Estimates, from a fitted model

For each compound: ML-estimated lattice constant a [nm]; ML-estimated volume per atom [Å³/atom]; ML-estimated Debye characteristic temperature [kelvins]; ML-estimated highest phonon frequency [wavenumbers]; ML-estimated thermal conductivity [W m⁻¹ K⁻¹]
Na8PtO6 (space group R-3, No. 148) 0.794, 13.12, 410, 552, 2.66
LiBrF4 (space group I4/mcm, No. 140) 0.640, 14.05, 230, 603, 0.99
HoMo2Ge2 (space group I4/mmm, No. 139) 0.4316, 17.79, 330, 303, 13.7
La0.743Fe2.81Co1.19Sb12 (space group Im-3, No. 204) 0.939, 22.5, 300, 256, 1.59
Pb3Co2Ge3O12 (space group I4_1/a, No. 88) 0.847, 13.90, 320, 821, 1.94
ZrN2 (space group Pa-3, No. 205) 0.4652, 10.13, 720, 890, 29.9
SmCoPS (space group P4/nmm, No. 129) 0.3884, 17.69, 350, 368, 7.3
Eu0.6K0.4Mn2As2 (space group P-3m1, No. 164) 0.4259, 22.8, 240, 255, 2.71
Zn0.66Mn2.34S4 (space group I4_1/amd, No. 141) 0.892, 18.65, 320, 362, 2.43
PrSr2NbO6 (space group Fm-3m, No. 225) 0.644, 14.76, 410, 775, 1.76
Mg4Zr3Cd3O15 (space group P6_3/m, No. 176) 0.5210, 11.91, 490, 692, 3.87
Na2Eu1.4K0.6Ta3O10 (space group I4/mmm, No. 139) 0.3989, 13.38, 420, 840, 2.10
Dy2Ga6Sn4Au (space group R-3m, No. 166) 0.4491, 22.4, 240, 227, 19.8
Cs0.7Li0.3Ru4O8 (space group I4/m) 0.982, 12.09, 380, 756, 3.45
Pt6Zn6.96Pd0.04 (space group R-3m, No. 166) 0.3886, 14.42, 300, 223, 113
ErS16O44 (space group R-3, No. 148) 1.104, 14.97, 260, 1422, 2.40
YbZn2F2 (space group P-3m1, No. 164) 0.3871, 15.18, 310, 300, 4.28
Rb2LiInCl6 (space group Fm-3m, No. 225) 0.977, 26.3, 210, 319, 0.81
Rb2ZrBr6 (space group Fm-3m, No. 225) 1.063, 34.0, 140, 232, 0.58
NbFe2Si0.7Ni0.3 (space group Fm-3m) 0.714, 12.71, 460, 388, 7.2
Ba2InFe3O8 (space group P4/mmm, No. 123) 0.4118, 13.37, 410, 691, 3.51
TlAg2Se2 (space group I4/mmm, No. 139) 0.4194, 24.0, 130, 179, 4.44
SrTm2As2 (space group I4/mmm, No. 139) 0.4677, 26.3, 250, 211, 11.0
Ca8Sr8Tl7Cu12O39 (space group I4/mmm, No. 139) 0.3803, 13.17, 360, 623, 2.27